Estimates for ideal, clean interfaces

Compound; Functional; Remark; Interfacial work of separation [J/m²]
Pnma NiSi(001) on Cmcm Ca3VN3(010); ML-predicted r2SCAN+rVV10; this method failed a lab check: work of separation; 1.88
Ga2O3(10-11) [R-3c] covered by Ge2ON2(010) [Cmc21]; ML-predicted r2SCAN+rVV10; -; 2.32
ScPtSb(100) [F-43m] covered by NiSb2(010) [Pnnm]; ML-predicted r2SCAN+rVV10; this method failed a lab check: work of separation; 1.35
CaO(100) [Fm-3m] covered by LiGa(100) [Fd-3m]; ML-predicted r2SCAN+rVV10; this method failed a lab check: work of separation; 0.78
SrCuAs(11-20) [P63/mmc] covered by Pt(111) [Fm-3m]; ML-predicted r2SCAN+rVV10; this method failed a lab check: work of separation; 2.66
Sr2In2O5(100) [Ima2] covered by WC(10-10) [P-6m2]; ML-predicted r2SCAN+rVV10; this method failed a lab check: work of separation; 2.19
KZnF3(100) [Pm-3m] covered by Cu3TaSe4(100) [P-43m]; ML-predicted r2SCAN+rVV10; -; 0.65
GeO2(10-10) [P3121] covered by RuP2(010) [Pnnm]; ML-predicted r2SCAN+rVV10; -; 2.06